| Crystal | Space group | Functional | Result |
|---|---|---|---|
| LiSrCrH6 | P-1 | ML-r2SCAN meta-GGA | hole mass 24.5 m_e |
| LaYTm2S6 | P2_1/c | ML-r2SCAN meta-GGA | hole mass 0.85 m_e |
| Mn4SiO4(PtO3)Br2 | P2_1/m | ML-r2SCAN+U+rVV10 | hole mass 4.7 m_e |
| Sr5Gd2H2Br9Cl5 | P-1 | ML-r2SCAN+rVV10 | hole mass 10.8 m_e |
| ScCuMo2O8 | R3m | ML-r2SCAN meta-GGA | hole mass 7.9 m_e |
| Bi2NiO4 | Cmce | ML-r2SCAN meta-GGA | hole mass 1.84 m_e |
| C5H5N2NaO4 | P-1 | ML-r2SCAN+rVV10 | hole mass 9.1 m_e |
| Nb4BiNO14 | R3 | ML-r2SCAN+rVV10, averaged at 300 K | mean hole mass 4.2 mₑ |
| YScSe3 | Imm2 | ML-r2SCAN+rVV10 | hole mass 0.53 m_e |
| LaSeS | P21/c | ML-HSE06 with spin-orbit coupling where it matters, averaged at 300 K, over all directions | mean hole mass in HSE06 0.252 mₑ |
| AgHgAsO4 | Cmcm | ML-r2SCAN meta-GGA | hole mass 1.83 m_e |
| C24H24MnN2O8 | P-1 | ML-r2SCAN+rVV10 | hole mass 25.3 m_e |